the Nb₅Si₃/6H-SiC(000-1) interface was studied in ML-r2SCAN with HSE06 band edges (remark: this method failed a lab check), where its hole Schottky barrier equals 1.65 eV. Within ML-r2SCAN with HSE06 band edges, the TiPt₃/BAs(001) interface (remark: this method failed a lab check) is found to have a hole Schottky barrier of 0.44 eV. Pt2Ga3 on Ge(001) was studied in ML-r2SCAN with HSE06 band edges (remark: this method failed a lab check), where its hole Schottky barrier equals 0.00 eV. Within ML-r2SCAN with HSE06 band edges, the Nb₃Ga₂/ZnO(0001) interface (remark: this method failed a lab check) is found to have a hole Schottky barrier of 3.10 eV. the Hf₅Ga₃/SiGe(110) interface was studied in ML-r2SCAN with HSE06 band edges (remark: this method failed a lab check), where its hole Schottky barrier equals 0.47 eV. Within ML-r2SCAN with HSE06 band edges, the Ta₂Si/In₂AsP(001) interface (remark: this method failed a lab check) is found to have a hole Schottky barrier of 0.75 eV. WIr3 on α-Ga2O3(0001) was studied in ML-r2SCAN with HSE06 band edges (remark: this method failed a lab check), where its hole Schottky barrier equals 3.51 eV. Within ML-r2SCAN with HSE06 band edges, BePd on c-BN(001) (remark: this method failed a lab check) is found to have a hole Schottky barrier of 2.73 eV. Within ML-r2SCAN with HSE06 band edges, AuGa on InGaP2(001) (remark: this method failed a lab check) is found to have a hole Schottky barrier of 0.77 eV. Within ML-r2SCAN with HSE06 band edges, ErSb on 3C-SiC(001) (remark: this method failed a lab check; 4f levels left out) is found to have a hole Schottky barrier of 1.69 eV. the Sc₅Pb₃/GaN(10-10) interface was studied in ML-r2SCAN with HSE06 band edges (remark: this method failed a lab check), where its hole Schottky barrier equals 2.53 eV. Within ML-r2SCAN with HSE06 band edges, the Mo₃P/AlP(001) interface (remark: this method failed a lab check) is found to have a hole Schottky barrier of 1.56 eV. Within ML-r2SCAN with HSE06 band edges, the CoAl/InAs(001) interface (remark: this method failed a lab check) is found to have a hole Schottky barrier of 0.67 eV. Within ML-r2SCAN with HSE06 band edges, the PdSn₃/O-terminated diamond(001) interface (remark: this method failed a lab check) is found to have a hole Schottky barrier of 1.91 eV. the NiAs₂/6H-SiC(0001) interface was studied in ML-r2SCAN with HSE06 band edges (remark: this method failed a lab check), where its hole Schottky barrier equals 1.90 eV. the IrSn/3C-SiC(001) interface was studied in ML-r2SCAN with HSE06 band edges (remark: this method failed a lab check), where its hole Schottky barrier equals 1.47 eV. Hf2Ga3 on 4H-SiC(000-1) was studied in ML-r2SCAN with HSE06 band edges (remark: this method failed a lab check), where its hole Schottky barrier equals 1.69 eV. Within ML-r2SCAN with HSE06 band edges, the ZrH/N-terminated diamond(001) interface (remark: this method failed a lab check) is found to have a hole Schottky barrier of 1.70 eV. the TiRu/AlSb(110) interface was studied in ML-r2SCAN with HSE06 band edges (remark: this method failed a lab check), where its hole Schottky barrier equals 0.63 eV. NbRh3 on ZnO(000-1) was studied in ML-r2SCAN with HSE06 band edges (remark: this method failed a lab check), where its hole Schottky barrier equals 2.30 eV. Within ML-r2SCAN with HSE06 band edges, the IrGa/GaSb(110) interface (remark: this method failed a lab check) is found to have a hole Schottky barrier of 0.22 eV. Within ML-r2SCAN with HSE06 band edges, the NbMnGe/InAlAs₂(110) interface (remark: this method failed a lab check) is found to have a hole Schottky barrier of 0.90 eV. Within ML-r2SCAN with HSE06 band edges, the ErGa₂/Si(111) interface (remark: this method failed a lab check; 4f levels left out) is found to have a hole Schottky barrier of 0.81 eV. YIr2 on GaN(000-1) was studied in ML-r2SCAN with HSE06 band edges (remark: this method failed a lab check), where its hole Schottky barrier equals 2.46 eV. the Ti₂AlN/Ge(110) interface was studied in ML-r2SCAN with HSE06 band edges (remark: this method failed a lab check), where its hole Schottky barrier equals 0.18 eV. the ScNiGa₂/AlN(000-1) interface was studied in ML-r2SCAN with HSE06 band edges (remark: this method failed a lab check), where its hole Schottky barrier equals 3.66 eV. Within ML-r2SCAN with HSE06 band edges, the ScRh₃/InAlP₂(001) interface (remark: this method failed a lab check) is found to have a hole Schottky barrier of 1.27 eV. the TaRu/SiGe(001) interface was studied in ML-r2SCAN with HSE06 band edges (remark: this method failed a lab check), where its hole Schottky barrier equals 0.32 eV. Within ML-r2SCAN with HSE06 band edges, the Hf₅Si₃/AlGaN₂(10-10) interface (remark: this method failed a lab check) is found to have a hole Schottky barrier of 2.68 eV. Within ML-r2SCAN with HSE06 band edges, PdAs2 on GaSb(001) (remark: this method failed a lab check) is found to have a hole Schottky barrier of 0.09 eV. the TiCu₂Al/SiGe(110) interface was studied in ML-r2SCAN with HSE06 band edges (remark: this method failed a lab check), where its hole Schottky barrier equals 0.49 eV. the VIr₃/GaN(10-10) interface was studied in ML-r2SCAN with HSE06 band edges (remark: this method failed a lab check), where its hole Schottky barrier equals 2.11 eV.